Estimated by a model fitted to DFT

Calculations on Pd on interstitial sites [+1] in bulk 2H-WS2 with ML-HSE06 yield a migration energy of 0.7 eV.
Calculations on one Hf atom in place of a host W atom adjacent to the P_Se substitutional defect in bulk 2H-WSe2 with surrogate HSE06 yield a stabilization energy of the pair in Hf_W(0) + P_Se(-1) → Hf_W–P_Se(-1) of 0.1 eV.
With surrogate HSE06, we obtain for the Cd_Ga-K_i pair in wurtzite GaN a binding energy (positive if they attract) (between neutral defects) of 3.37 eV.
Calculations on a missing Al atom next to a N_i interstitial in wurtzite AlN with estimated HSE06 yield an energy lowering upon pairing, v_Al(0) + N_i(+1) → v_Al–N_i(+1) of 3.82 eV.
Calculations on a complex of an extra C atom between lattice sites and the Bi-on-Ge substitution at nearest-neighbour separation in germanium with ML-predicted HSE06 yield a binding energy (positive if they attract) (between neutral defects) of 0.69 eV.
With ML-HSE06, we obtain for a complex of a phosphorus atom occupying a silicon site and a beryllium atom at an interstitial site in α-quartz SiO2 (remark: shallow levels aren't counted) a ε(+3/+1) referenced to the valence band edge of 2.76 eV.
Calculations on a complex of Y in place of one Al atom and a Fe interstitial in θ-Al2O3 with surrogate HSE06 (remark: shallow levels aren't counted) yield a +1/0 level, VBM-referenced of 4.27 eV.
With surrogate HSE06, we obtain for Al occupying one Si site as a nearest neighbour of the Fe_i defect in 4H-SiC a neutral complex dissociation energy of 2.74 eV.
With surrogate r2SCAN, we obtain for Se on the O site paired with a O vacancy in the +2 charge state in HfSiO4 (zircon-type) a migration barrier of 3.1 eV.
Calculations on interstitial Cu next to interstitial N in m-HfO2 with surrogate HSE06 yield a binding energy (positive if they attract) (Fermi level at the host's own trapped hole's level) of -1.42 eV.
Calculations on Ta substituting for Hf paired with Ti on the Zr site in HfZrO4 (Pc) (an ordered alloy) with ML-predicted HSE06 (remark: shallow levels aren't counted) yield an energy of the -1/-2 transition above the valence band top of 5.13 eV.
With surrogate HSE06, we obtain for In at a Zn site beside F in place of one S atom in zinc-blende ZnS a binding energy evaluated at the valence band's top of -0.34 eV.
Calculations on the first-neighbour pair formed by the Ni_Ga substitutional defect and a single La atom replacing Ga in zinc-blende GaAs with ML-predicted HSE06 yield a reaction energy gain for La_Ga(0) + Ni_Ga(-1) → La_Ga–Ni_Ga(-1) of 0.08 eV.
Calculations on Mg on Si's site next to Zn on Si's site in beta-Si3N4 (P63/m) with ML-HSE06 (remark: shallow levels aren't counted) yield a transition level for 0/-1 relative to the VBM of 0.82 eV.
With estimated HSE06, we obtain for a nearest-neighbor pair of substitutional Ti on the In sublattice and Be on the In site in c-In2O3 an energy released by the reaction Be_In(0) + Ti_In(+1) → Be_In–Ti_In(+1) of 0.19 eV.
With ML-predicted HSE06, we obtain for an interstitial N atom immediately neighbouring the Ni_i defect in silicon (remark: shallow levels aren't counted) a 0/-1 ionization level above the VBM of 0.76 eV.
Calculations on Ti occupying one Al site directly beside a single C atom replacing Al in zinc-blende AlAs with estimated HSE06 yield a pair binding energy (C_Al(+1) + Ti_Al(0) → C_Al–Ti_Al(+1)) of 0.21 eV.
With ML-predicted HSE06, we obtain for C on As's site next to interstitial K in CuAu-I ordered InGaAs2 (an ordered alloy) a binding energy at E_F = mid-gap of 0.36 eV.
Calculations on the H interstitial and Be substituting for Zn on neighbouring sites in wurtzite ZnO with ML-HSE06 yield a fixed-charge binding energy (q = +1) of 0.42 eV.
With estimated HSE06, we obtain for Mg at a site normally held by B adjacent to C at a site normally held by B in hexagonal BN a reaction energy gain for C_B(+1) + Mg_B(0) → C_B–Mg_B(+1) of 1.13 eV.
With estimated HSE06, we obtain for the V_Si-N_i complex in SiGe, ordered as zinc blende (the real alloy is random) (remark: shallow levels aren't counted) a thermodynamic charge transition level (-1/-2) from the valence band of 0.98 eV.
Calculations on the Co interstitial, q = +2 in GaP (zinc-blende) with surrogate r2SCAN yield a hopping barrier for long-range diffusion of 0.72 eV.
Calculations on the 1NN complex of La occupying one Y site with the O vacancy in cubic Y2O3 (Ia-3) with surrogate HSE06 yield an energy released by the reaction La_Y(-1) + v_O(-1) → La_Y–v_O(-2) of 0.24 eV.
With ML-r2SCAN, we obtain for interstitial Cr atoms, q = +1 in SnO2 (rutile) a migration barrier of 0.38 eV.
Calculations on a Zr atom at an interstitial site beside a Cl atom occupying an O site in monoclinic ZrO2 (P21/c) with ML-estimated HSE06 (remark: shallow levels aren't counted) yield a E(-1/-2) − E_VBM of 5.08 eV.
With ML-estimated HSE06, we obtain for fluorine at an oxygen site paired with a sodium interstitial in litharge-type SnO a neutral binding energy of -0.17 eV.
Calculations on Al on In's site next to a vacancy of O in crystalline InGaZnO4, with Ga and Zn ordered in rows with ML-HSE06 yield a pair binding energy (Al_In(0) + v_O(+2) → Al_In–v_O(+2)) of 0.29 eV.
With ML-estimated HSE06, we obtain for Mg in place of one Ti atom paired with Nb substituting for Ti in rutile TiO2 a fixed-charge binding energy for Mg_Ti(-2) + Nb_Ti(0) → Mg_Ti–Nb_Ti(-2) of 0.05 eV.
With ML-estimated HSE06, we obtain for the first-neighbour pair formed by a single Ca atom replacing La and an interstitial Cu atom in hexagonal La2O3 a binding energy (positive if they attract) (Ca_La(-1) + Cu_i(-1) → Ca_La–Cu_i(-2)) of 0.16 eV.
With ML-HSE06, we obtain for one Ba atom in place of a host Zr atom adjacent to an extra Cl atom between lattice sites in zircon, ZrSiO4 a pair binding energy (Ba_Zr(-2) + Cl_i(+1) → Ba_Zr–Cl_i(-1)) of 1.55 eV.
With estimated HSE06, we obtain for substitutional C on the Sr sublattice next to a W_Sr substitution in tetragonal SrTiO3 a binding energy (positive if they attract) (C_Sr(-2) + W_Sr(+1) → C_Sr–W_Sr(-1)) of 1.16 eV.
Calculations on K on the Zn site next to O on the Te site in sphalerite ZnTe with ML-HSE06 (remark: shallow levels aren't counted) yield a transition level above valence band (+1/-1) of 0.12 eV.